amorphous W58Ca42 oxynitride with 37% N | ML-r2SCAN with HSE06's shift (remark: a learned potential made the glass; this method failed a lab check) | estimated band gap energy by the Tauc method: 3.6 eV
amorphous Si-Te-S (26 at.% Te and 21 at.% S, balance Si) | ML-r2SCAN with HSE06's shift (remark: a learned potential made the glass; this method failed a lab check) | estimated band gap energy by the Tauc method: 1.4 eV
amorphous zirconium yttrium titanium oxide (Y/(Zr+Y+Ti) = 0.44, Ti/(Zr+Y+Ti) = 0.07) | ML-r2SCAN with HSE06's shift (remark: a learned potential made the glass; this method failed a lab check) | estimated band gap energy by the Tauc method: 4.7 eV
amorphous Sb-Te-S (32 at.% Te and 27 at.% S, balance Sb) | ML-r2SCAN with HSE06's shift (remark: a learned potential made the glass; this method failed a lab check) | estimated band gap energy by the Tauc method: 1.0 eV
amorphous Se-Ge-Te (24 at.% Ge and 17 at.% Te, balance Se) | ML-r2SCAN with HSE06's shift (remark: a learned potential made the glass; this method failed a lab check) | estimated band gap energy by the Tauc method: 1.4 eV
amorphous hafnium aluminum zirconium oxide (Al/(Hf+Al+Zr) = 0.26, Zr/(Hf+Al+Zr) = 0.12) | ML-r2SCAN with HSE06's shift (remark: a learned potential made the glass; this method failed a lab check) | estimated band gap energy by the Tauc method: 5.5 eV
amorphous La44Te36Ga16Ti4 oxide | ML-r2SCAN with HSE06's shift (remark: a learned potential made the glass; this method failed a lab check) | estimated band gap energy by the Tauc method: 3.9 eV
amorphous hafnium niobium lanthanum zirconium oxide (Nb/(Hf+Nb+La+Zr) = 0.31, La/(Hf+Nb+La+Zr) = 0.16, Zr/(Hf+Nb+La+Zr) = 0.03) | ML-r2SCAN with HSE06's shift (remark: a learned potential made the glass; this method failed a lab check) | estimated band gap energy by the Tauc method: 4.5 eV
amorphous Nb-Ta-O (cation ratio Nb:Ta = 68:32) | ML-r2SCAN with HSE06's shift (remark: a learned potential made the glass; this method failed a lab check) | estimated band gap energy by the Tauc method: 4.2 eV
amorphous ZrHfON (34.7 at.% Zr, 3.4 at.% Hf, 32.8 at.% O and 29.1 at.% N) | ML-r2SCAN with HSE06's shift (remark: a learned potential made the glass; this method failed a lab check) | estimated band gap energy by the Tauc method: 3.0 eV
amorphous silicon sodium oxide (Na/(Si+Na) = 0.41) | ML-r2SCAN with HSE06's shift (remark: a learned potential made the glass; this method failed a lab check) | estimated band gap energy by the Tauc method: 5.6 eV
amorphous Cu55Ti45 oxide | ML-r2SCAN with HSE06's shift (remark: a learned potential made the glass; this method failed a lab check) | estimated band gap energy by the Tauc method: 3.7 eV
amorphous Ge-Te-Sn-Se (34 at.% Te, 13 at.% Sn and 9 at.% Se, balance Ge) | ML-r2SCAN with HSE06's shift (remark: a learned potential made the glass; this method failed a lab check) | estimated band gap energy by the Tauc method: 0.4 eV
amorphous Ta94Zr6 oxide | ML-r2SCAN with HSE06's shift (remark: a learned potential made the glass; this method failed a lab check) | estimated band gap energy by the Tauc method: 4.7 eV
amorphous Se-Ga-Ag (9 at.% Ga and 8 at.% Ag, balance Se) | ML-r2SCAN with HSE06's shift (remark: a learned potential made the glass; this method failed a lab check) | estimated band gap energy by the Tauc method: 1.0 eV
amorphous Ta59Ba34Sr7 oxide | ML-r2SCAN with HSE06's shift (remark: a learned potential made the glass; this method failed a lab check) | estimated band gap energy by the Tauc method: 5.2 eV
amorphous Mg45Nb32Hf23 oxide | ML-r2SCAN with HSE06's shift (remark: a learned potential made the glass; this method failed a lab check) | estimated band gap energy by the Tauc method: 4.5 eV
amorphous silicon calcium boron oxide (Ca/(Si+Ca+B) = 0.25, B/(Si+Ca+B) = 0.24) | ML-r2SCAN with HSE06's shift (remark: a learned potential made the glass; this method failed a lab check) | estimated band gap energy by the Tauc method: 6.9 eV
amorphous Se-Sb (42 at.% Sb, balance Se) | ML-r2SCAN with HSE06's shift (remark: a learned potential made the glass; this method failed a lab check) | estimated band gap energy by the Tauc method: 1.3 eV
amorphous Sn-Ti-Te-O (cation ratio Sn:Ti:Te = 70:25:5) | ML-r2SCAN with HSE06's shift (remark: a learned potential made the glass; this method failed a lab check) | estimated band gap energy by the Tauc method: 3.2 eV
amorphous Te-Al-Ga (32 at.% Al and 13 at.% Ga, balance Te) | ML-r2SCAN with HSE06's shift (remark: a learned potential made the glass; this method failed a lab check) | estimated band gap energy by the Tauc method: 1.4 eV
amorphous Se-S-In (23 at.% S and 8 at.% In, balance Se) | ML-r2SCAN with HSE06's shift (remark: a learned potential made the glass; this method failed a lab check) | estimated band gap energy by the Tauc method: 1.4 eV
amorphous hafnium germanium niobium oxide (Ge/(Hf+Ge+Nb) = 0.14, Nb/(Hf+Ge+Nb) = 0.13) | ML-r2SCAN with HSE06's shift (remark: a learned potential made the glass; this method failed a lab check) | estimated band gap energy by the Tauc method: 4.5 eV
amorphous La46Hf46Zr8 oxide | ML-r2SCAN with HSE06's shift (remark: a learned potential made the glass; this method failed a lab check) | estimated band gap energy by the Tauc method: 5.4 eV
amorphous Au81B19 oxynitride with 80% N | ML-r2SCAN with HSE06's shift (remark: a learned potential made the glass; this method failed a lab check) | estimated band gap energy by the Tauc method: 2.1 eV
amorphous Hf72Al12Bi11La5 oxide | ML-r2SCAN with HSE06's shift (remark: a learned potential made the glass; this method failed a lab check) | estimated band gap energy by the Tauc method: 4.5 eV
amorphous silicon magnesium oxide (Mg/(Si+Mg) = 0.42) | ML-r2SCAN with HSE06's shift (remark: a learned potential made the glass; this method failed a lab check) | estimated band gap energy by the Tauc method: 6.0 eV
amorphous Se-Te-Ge (25 at.% Te and 11 at.% Ge, balance Se) | ML-r2SCAN with HSE06's shift (remark: a learned potential made the glass; this method failed a lab check) | estimated band gap energy by the Tauc method: 1.1 eV
amorphous Sb-S-Sn-Ge (28 at.% S, 23 at.% Sn and 21 at.% Ge, balance Sb) | ML-r2SCAN with HSE06's shift (remark: a learned potential made the glass; this method failed a lab check) | estimated band gap energy by the Tauc method: 0.3 eV
amorphous zirconium hafnium lanthanum oxide (Hf/(Zr+Hf+La) = 0.33, La/(Zr+Hf+La) = 0.31) | ML-r2SCAN with HSE06's shift (remark: a learned potential made the glass; this method failed a lab check) | estimated band gap energy by the Tauc method: 5.3 eV
amorphous Se-Ag-Ti-Ge (19 at.% Ag, 7 at.% Ti and 4 at.% Ge, balance Se) | ML-r2SCAN with HSE06's shift (remark: a learned potential made the glass; this method failed a lab check) | estimated band gap energy by the Tauc method: 0.9 eV
amorphous Si-Ge-Ti-O (cation ratio Si:Ge:Ti = 52:32:16) | ML-r2SCAN with HSE06's shift (remark: a learned potential made the glass; this method failed a lab check) | estimated band gap energy by the Tauc method: 5.1 eV